Estimates, from a fitted model

# ML-estimated forbidden gap [eV]
AlGeTe is 1.5
Ba2LaAl0.4Ga0.6S5 (P-1) is 3.2
CsHoGeS4 is 3.2
Ba2.9Cd0.1Dy2P4S16 is 3.3
Ba4As2Se is 1.1
Sr5S4O0.1Se0.9 is 4.0
La0.5P0.72Ga0.28As0.5 is 0.59
Sr3IrO7 is 0.9
K3Nb2Se11H is 1.7
NaInSnSe4 is 2.0
Gd0.4Sc0.6N is 1.2
TbNiB5O10 is 4.6
Gd2Cr0.4Mo0.6Se3O12 is 3.1
Y8Sb2S15 is 2.0
CdPb2I2Br4 is 2.9
CsCe2CuS4 is 1.8
Ga4C is 0.9
Cs2Cd3O4 is 2.5
Cu0.635Ga0.62Ge0.375S1.7Sb0.3 is 1.9
CsSnCl0.4Br2.6 is 1.9
RbBaF3 is 9.9
TlIn(GeO3)2 (C2/c) is 3.5
Cd0.19In0.95Te0.05As0.81 is 0.41
Al2Te is 1.3
Tl0.04PPb0.96 is 0.44
CaVTaO6 is 2.9
Rb2Mg2Mo3O12 is 4.1
Li2GeSeS6 is 2.5
ZrTa2GeTe5 is 0.15
Sc3SbTe0.75Se2.25 (I4132) is 0.51
Ba2Ho6O11 is 5.0
As0.85In0.15Se is 1.4